Machine-learning estimates, not calculations

HfZrO4 (Pc), Al on Hf's site next to Lu on Zr's site, an ordered alloy by ML-estimated HSE06 (remark: shallow levels aren't counted) -> transition level ε(0/+) measured from the VBM 0.53 eV
alpha-quartz SiO2 (P3221), Re on Si's site next to interstitial Be by ML-predicted HSE06 (remark: shallow levels aren't counted) -> transition level ε(2+/3+) measured from the VBM 2.11 eV